ML-r2SCAN with HSE06 band edges predicts that an aluminum-on-zinc substitution (Al_Zn) in BeZnSn2As4 [I-4] (growth conditions most conducive to defect formation) (remark: further charges may be stable) has a defect formation enthalpy with the Fermi energy at midgap of 0.23 eV.
ML-r2SCAN with HSE06 band edges gives the cesium vacancy (V_Cs) in CsNa2Cu3P2 [R-3m] (growth conditions most conducive to defect formation) (remark: further charges may be stable) a defect formation enthalpy with the Fermi energy at midgap of 0.56 eV.
ML-r2SCAN+rVV10 with HSE06 band edges predicts that a hydrogen interstitial (H_i) in ordered Ba2Zn0.6Cd0.4BiSb [P-1] (growth conditions most conducive to defect formation) (remark: further charges may be stable) has a defect formation enthalpy with the Fermi energy at midgap of 0.88 eV.
ML-r2SCAN+rVV10 with HSE06 band edges predicts that an aluminum-on-germanium substitution (Al_Ge) in Cu2ZnGeTe3S [Cm] (growth conditions most conducive to defect formation) (remark: further charges may be stable) has a defect formation enthalpy with the Fermi energy at midgap of 0.50 eV.
ML-r2SCAN with HSE06 band edges predicts that a sodium-on-aluminum antisite (Na_Al) in Na4AlNH4 [P4/mmm] (growth conditions most conducive to defect formation) (remark: further charges may be stable) has a defect formation enthalpy with the Fermi energy at midgap of 2.24 eV.
an ML model of the study of a defect (r2SCAN, against HSE06's band edges) gives a zinc-on-copper substitution (Zn_Cu) in LiCuHgHfO4 [P2/m] (remark: further charges may be stable) a defect formation energy E_f (EF at midgap, most favorable chemical potentials) of 1.66 eV.
ML-r2SCAN+rVV10 with HSE06 band edges gives a hydrogen interstitial (H_i) in AgMg2InSe4 [Cm] (growth conditions most conducive to defect formation) (remark: further charges may be stable) a defect formation enthalpy with the Fermi energy at midgap of 1.20 eV.
an ML model of the study of a defect (r2SCAN+rVV10, against HSE06's band edges) predicts that a selenium-on-tellurium substitution (Se_Te) in Ag2MgSiTe4 [I-42m] (remark: further charges may be stable) has a defect formation energy E_f (EF at midgap, most favorable chemical potentials) of 0.21 eV.
ML-r2SCAN+rVV10 with HSE06 band edges gives a phosphorus-on-silicon substitution (P_Si) in Ca2SiSe4 [Pnma] (growth conditions most conducive to defect formation) (remark: further charges may be stable) a defect formation enthalpy with the Fermi energy at midgap of 1.19 eV.
ML-r2SCAN with HSE06 band edges predicts that Er replacing Ag in AuAg3SeS [I2_13] (in the growth that favours it most) (remark: further charges may be stable) has a defect formation enthalpy with the Fermi energy at midgap of 1.41 eV.
an ML model of the study of a defect (r2SCAN, against HSE06's band edges, with one trapped carrier's self-interaction removed) gives F on O's site in NaZnSiO3(OH) [P212121] (remark: further charges may be stable) a defect formation energy E_f (EF at midgap, most favorable chemical potentials) of 0.99 eV.
ML-r2SCAN with HSE06 band edges gives interstitial As in KAsTe [R-3m] (in the growth that favours it most) (remark: further charges may be stable) a defect formation enthalpy with the Fermi energy at midgap of 1.39 eV.
ML-r2SCAN with HSE06 band edges gives a carbon-on-bismuth substitution (C_Bi) in Bi2(SeO3)3 [P21/c] (growth conditions most conducive to defect formation) (remark: further charges may be stable) a defect formation enthalpy with the Fermi energy at midgap of 2.44 eV.
ML-r2SCAN with HSE06 band edges predicts that a chlorine-on-oxygen substitution (Cl_O) in BaSr2AlO4F [I4/mcm] (growth conditions most conducive to defect formation) (remark: further charges may be stable) has a defect formation enthalpy with the Fermi energy at midgap of 1.68 eV.
ML-r2SCAN with HSE06 band edges predicts that the phosphorus vacancy (V_P) in Ba7EuSn16P16 [Imm2] (growth conditions most conducive to defect formation) (remark: further charges may be stable) has a defect formation enthalpy with the Fermi energy at midgap of 1.04 eV.
ML-r2SCAN with HSE06 band edges predicts that the oxygen vacancy (V_O) in benitoite-type TlGe3TaO9 (growth conditions most conducive to defect formation) (remark: further charges may be stable) has a defect formation enthalpy with the Fermi energy at midgap of 1.01 eV.